film of a-NbTaO<sub>5</sub> on InGaAs<sub>2</sub>
functional: ML-r2SCAN with hybrid band edges
remark: a learned potential made the glass; this method failed a lab check
conduction band offset (insulator relative to the semiconductor): 1.6 eV

film of a-SbO<sub>1.29</sub>N<sub>0.14</sub> on 1L-WSe<sub>2</sub>
functional: ML-r2SCAN with hybrid band edges
remark: a learned potential made the glass; this method failed a lab check
conduction band offset (insulator relative to the semiconductor): 0.7 eV

amorphous Hf0.9In0.1O1.95 on Ga2AsP
functional: ML-r2SCAN with hybrid band edges
remark: a learned potential made the glass; this method failed a lab check
conduction band offset (insulator relative to the semiconductor): 1.2 eV

film of a-Al<sub>0.7</sub>Nd<sub>0.3</sub>O<sub>1.5</sub> on 4H-SiC
functional: ML-r2SCAN with hybrid band edges
remark: a learned potential made the glass; this method failed a lab check; 4f levels left out
conduction band offset (insulator relative to the semiconductor): 0.9 eV

amorphous SiO2 on InGaAs2
functional: ML-r2SCAN with hybrid band edges, after melting in r2SCAN
remark: this method failed a lab check
conduction band offset (insulator relative to the semiconductor): 4.6 eV

amorphous Dy0.6Er0.4O1.5 on 4H-SiC
functional: ML-r2SCAN with hybrid band edges
remark: a learned potential made the glass; this method failed a lab check; 4f levels left out
conduction band offset (insulator relative to the semiconductor): -0.2 eV

film of a-Al<sub>0.7</sub>Ta<sub>0.3</sub>O<sub>1.8</sub> on InGaAs<sub>2</sub>
functional: ML-r2SCAN with hybrid band edges
remark: a learned potential made the glass; this method failed a lab check
conduction band offset (insulator relative to the semiconductor): 2.8 eV

film of a-Si<sub>0.8</sub>Be<sub>0.2</sub>O<sub>1.8</sub> on AlGaAs<sub>2</sub>
functional: ML-r2SCAN with hybrid band edges
remark: a learned potential made the glass; this method failed a lab check
conduction band offset (insulator relative to the semiconductor): 2.9 eV

film of a-Si<sub>0.8</sub>Hf<sub>0.2</sub>O<sub>2</sub> on germanium
functional: ML-r2SCAN with hybrid band edges
remark: a learned potential made the glass; this method failed a lab check
conduction band offset (insulator relative to the semiconductor): 4.2 eV

film of a-Hf<sub>0.6</sub>Ti<sub>0.4</sub>O<sub>1.71</sub>N<sub>0.19</sub> on 4H-SiC
functional: ML-r2SCAN with hybrid band edges
remark: a learned potential made the glass; this method failed a lab check
conduction band offset (insulator relative to the semiconductor): -0.1 eV

amorphous Y0.6Al0.4O1.5 on GaP
functional: ML-r2SCAN with hybrid band edges
remark: a learned potential made the glass; this method failed a lab check
conduction band offset (insulator relative to the semiconductor): 1.5 eV

film of a-SiO<sub>1.22</sub>N<sub>0.52</sub> on gallium phosphide
functional: ML-r2SCAN with hybrid band edges
remark: a learned potential made the glass; this method failed a lab check
conduction band offset (insulator relative to the semiconductor): 2.9 eV